Estimated by a model fitted to DFT

compound & functional & remark & separation work [J m-2] \\
\hline
Pm-3n Nb3Te(111) on F-43m AlP(111)B & surrogate r2SCAN+rVV10 & this method failed a lab check: work of separation & 2.91 \\